Approximate values from a learned model for real and hypothetical materials:

[ML-r²SCAN+rVV10] melt-quenched amorphous BC (atomic ratio B:C = 3:97, 2.745 g/cc) (remark: a learned potential made the glass): formation energy per atom (E_form) = 0.57 eV/atom
[ML-r²SCAN+rVV10] amorphous Hf85Zn15 oxynitride with 23% N (remark: a learned potential made the glass): formation energy per atom (E_form) = -3.02 eV/atom
[ML-r²SCAN+rVV10] amorphous Sb23As21Se37S19 (remark: a learned potential made the glass): formation energy per atom (E_form) = -0.11 eV/atom
[ML-r²SCAN+rVV10] amorphous Mg21Sb38Se41 (remark: a learned potential made the glass): formation energy per atom (E_form) = -0.51 eV/atom
[ML-r²SCAN+rVV10] melt-quenched amorphous Lu₃₂.₈Bi₇.₂O₆₀ (remark: a learned potential made the glass): formation energy per atom (E_form) = -3.29 eV/atom
[ML-r²SCAN+rVV10] melt-quenched amorphous Si₂₁.₁Zr₆.₅P₄.₉O₆₇.₅ (remark: a learned potential made the glass): formation energy per atom (E_form) = -2.99 eV/atom
[ML-r²SCAN+rVV10] amorphous Ga12S39Se49 (remark: a learned potential made the glass): formation energy per atom (E_form) = -0.08 eV/atom
[ML-r²SCAN+rVV10] melt-quenched amorphous NbGeSbSe (atomic ratio Nb:Ge:Sb:Se = 27:29:27:17) (remark: a learned potential made the glass): formation energy per atom (E_form) = -0.16 eV/atom
[ML-r²SCAN+rVV10] melt-quenched amorphous La₁₇.₉Al₁₇Sr₈.₇O₄₇.₄N₉ (remark: a learned potential made the glass): formation energy per atom (E_form) = -3.07 eV/atom
[ML-DFT-r2SCAN] a-CoFeZrY (atomic ratio Co:Fe:Zr:Y = 64:18:10:8) (remark: a learned potential made the glass): formation energy per atom (E_form) = 0.00 eV/atom
[ML-DFT-r2SCAN] melt-quenched amorphous TaSiB (atomic ratio Ta:Si:B = 18:61:21) (remark: a learned potential made the glass): formation energy per atom (E_form) = 0.14 eV/atom
[ML-r²SCAN+rVV10] melt-quenched amorphous Si₁₉.₇Al₁₄.₃Zn₂.₆O₆₃.₄ (remark: a learned potential made the glass): formation energy per atom (E_form) = -2.95 eV/atom
[ML-DFT-r2SCAN] a-MoW (atomic ratio Mo:W = 72:28) (remark: a learned potential made the glass): formation energy per atom (E_form) = 0.37 eV/atom
[ML-r²SCAN+rVV10] amorphous aluminum hafnium silicon oxide (Al0.4Hf0.35Si0.25O1.8) (remark: a learned potential made the glass): formation energy per atom (E_form) = -3.32 eV/atom
[ML-r²SCAN+rVV10] melt-quenched amorphous SrSbSe (atomic ratio Sr:Sb:Se = 35:17:48) (remark: a learned potential made the glass): formation energy per atom (E_form) = -1.24 eV/atom
[ML-r²SCAN+rVV10] amorphous Ga10Ge6Te52S32 (remark: a learned potential made the glass): formation energy per atom (E_form) = -0.14 eV/atom